Values estimated by a neural network for materials that may not exist:

Calculations on monoclinic SrAuTe2 [C2/m] with ML-r2SCAN yield a mean electron effective mass of 0.32 electron masses.

Calculations on a dilute Ru dopant in cubic Au [Fm-3m] with ML-r2SCAN yield a heat of solution from its element of 1.41 eV.

With ML-r²SCAN+rVV10 with HSE06 band edges, we obtain for the KBr(100)/InGaP2(100) [zincblende (110)] heterojunction a valence offset (film less substrate) of -2.23 eV.

Calculations on a-Si19.5B11.9Al4.7O63.9 with ML-r²SCAN+rVV10 (remark: a learned potential made the glass) yield a Young's modulus of 52.5 GPa.

Calculations on the (01-12) surface of Li4CaBi2 [R-3m] with ML-RPBE yield an adsorption energy of O by RPBE of -0.41 eV.

Calculations on rhombohedral Yb2Cu3Hg8Al6 [R-3m] with ML-r2SCAN yield a formation energy of -0.18 eV per atom.

Calculations on crystalline AlZn on amorphous HfO2 with 2 O/nm² between them with ML-r2SCAN (remark: a learned potential made the glass) yield a unrelaxed work of separation of 2.76 J/m².

Calculations on the (100) surface of Pd8Ni7Ru2Rh7In8 [P-4m2] with ML-r2SCAN yield an adsorption energy of O by r2SCAN of 0.03 eV.

Calculations on MgZn3TeS3 [P3m1] with ML-r²SCAN+rVV10 yield a predicted band gap of 1.25 eV.

With ML-r2SCAN, we obtain for orthorhombic NiCuSi2 [Immm] a plasma energy in r2SCAN of 5.75 eV.

Calculations on monoclinic Lu4Ti3Cr7SnGe6 [P2/m] with ML-PBEsol + SOC yield a resistivity at 300 K of 165 μΩ cm.

With ML-HSE06, we obtain for a-Si15.7Mg12.4Ti9.4O62.5 (remark: a learned potential made the glass) a predicted gap with tail states of 4.47 eV.